Estimates, from a fitted model

# ML-estimated static dielectric constant; ML-estimated incompressibility [GPa]; ML-estimated atomic volume [Å³]; ML-estimated Debye temperature [K]
manganese(II) hydride: 14.3 73 7.6 528
RbNb3O8: 35.2 80 15.2 375
Zr3Sn2(ZnO3)5: 19.2 170 11.5 482
YHSeO5: 9.5 78 12.1 401
Nd2MnNiO6: 18.5 170 11.3 426
Ce0.88Nd0.12O1.925: 23.3 190 13.6 446
CaZn2YAs3: 21.5 60 22 300
NdGa2PSe7: 12.7 37 25 209
BaSrTbNbCe0.018O6.036: 35.5 140 14.7 420
SbTe2F: 39.2 27 28 153
W0.75Si0.25Se2: 12.0 49 21 215
Sr2YbNbSm0.009Ce0.009O6.036: 29.3 140 13.8 433
Ba2InNbCe0.0154Nd0.0006O6.032: 30.3 150 14.3 453
Gd2MgPdO6: 17.4 160 11.7 432
LiMg0.53Zn0.47PO4 [Pnma]: 7.8 90 10.2 614
Cd0.93Zn0.07As2: 17.0 46 25 217